Estimates, from a fitted model

# ML-estimated ΔH_f [eV/atom]; ML-estimated Debye temperature Θ_D [K]; ML-estimated highest phonon frequency [cm-1]
ZrLi: 0.02, 290, 330
Br4Te: -0.39, 113, 230
GdTi2Fe: -0.12, 283, 260
CaP: -1.2, 409, 420
Os6ZnO13: -1.1, 431, 770
BeY2Br8: -1.9, 143, 470
Be2EuCl6: -2.1, 223, 520
K12Se13F4: -1.4, 194, 340
CsO3: -0.68, 152, 1200
TeO: -0.8, 221, 530
TaCsF6: -3.4, 146, 690
FeGdS3: -1.4, 300, 370
Y3HBr2O7: -2.6, 343, 1500
ordered W0.5Mo0.5O3: -2.1, 367, 1000
Mn2Cr: -0.08, 462, 310
IrI3: -0.22, 127, 190
Co2BaB2H6O10: -1.8, 442, 2900
Na3PO4 (Pmn21): -2.5, 475, 1100
Cs2GaBr5: -1.6, 115, 250
MgTm5H17: -0.54, 439, 1600
LiEr: 0.02, 191, 250
Pb4Ni: -0.01, 133, 150
Cu1.78Se0.9Au0.1: -0.19, 196, 250
Ag3Pr2Ce3N3O6: -2.3, 327, 640
CoSb1.168As1.752: -0.23, 357, 320
Zn2PCl0.19Br0.81: -0.73, 257, 360
BiSBr0.34Cl0.66: -0.67, 159, 310
CdEr2O4 (Fd-3m, No. 227): -3.2, 340, 590
MoBi2: 0.15, 170, 190
Sr3S2 (Ia-3, No. 206): -1.8, 246, 230
Er6W2S3O12: -3.1, 355, 790
NiBF5: -2.7, 380, 1100